# Values estimated by a neural network

The (111) surface of U in Fm-3m was studied in an ML model of the study of adsorption in HSE06+D4 (starting from r²SCAN+rVV10's structures), where its ΔE_Cl* (HSE06+D4) equals -2.2 eV. Within ML-r²SCAN with HSE06 band edges, an Al interstitial (Al_i) in Nd3Al5O12 in Ia-3d (in the growth environment that most promotes this defect) (remark: further charges may be stable) is found to have a formation energy with the Fermi level at midgap of 0.5 eV. a ScCu contact on BP(001) was studied in ML-r2SCAN, where its γ_int equals -0.1 J m-2. Within ML-r²SCAN+rVV10, fcc Au(111)/orthorhombic OsP2(010) (remark: this method failed a lab check) is found to have an ideal work of separation of 1.9 J m-2.